Machine-learning estimates, not calculations

[ML-estimated r2SCAN+rVV10] Fm-3m SrTe(100) covered by C2/c Cu₆Sn₅(100) (remark: this method failed a lab check: work of separation): work of separation = 0.7 J/m²
[ML-estimated r2SCAN+rVV10] P6₃/mcm Zr₅Al₃C(0001) covered by P6₃/mmc Ru(0001): work of separation = 4.7 J/m²
[ML-estimated r2SCAN+rVV10] R-3m RbErO2(0001) on Fm-3m HgF2(111): work of separation = 0.9 J/m²
[ML-estimated r2SCAN+rVV10] interface between Tl(0001) and monoclinic tungsten trioxide-type WO₃(010) (remark: this method failed a lab check: a work of adhesion's change between two substrates): work of separation = 0.6 J/m²
[ML-estimated r2SCAN+rVV10] Fm-3m YSb(100) covered by P4₂/mnm IrO₂(110): work of separation = 2.5 J/m²
[ML-estimated r2SCAN+rVV10] R-3 CaPtF₆(11-20) covered by P6₃/mmc V₂GaC(0001) (remark: this method failed a lab check: work of separation): work of separation = 5.1 J/m²
[ML-estimated r2SCAN+rVV10] Pm-3m PdCu3(100) on Cmcm HfSi2(001): work of separation = 3.4 J/m²
[ML-estimated r2SCAN+rVV10] Fm-3m TbAs(100) on P63/mmc TaS2(0001): work of separation = 1 J/m²